Rough figures, taken from calculations and perturbed at random

HfO2 (space group Pca21), F on O's site next to Sr on Hf's site by approximate HSE06 hybrid DFT => binding energy of the complex (neutral pair from neutral constituents, energy released on pairing) 5.35 eV
alpha-Al2O3 (space group #167), defect pair of a C atom occupying an O lattice site and the H interstitial by approximate HSE06 hybrid DFT => binding energy of the complex (neutral pair from neutral constituents, energy released on pairing) 5.34 eV
bixbyite In2O3, defect pair of a F atom occupying an O lattice site and a vacant In site by approximate HSE06 hybrid DFT => binding energy of the complex (neutral pair from neutral constituents, energy released on pairing) 1.69 eV
hexagonal GaN, defect pair of an O atom occupying a N lattice site and the H interstitial by approximate HSE06 hybrid DFT => binding energy of the complex (O_N^• + H_i^• ⇌ (O_N-H_i)^••, energy released on pairing) -0.24 eV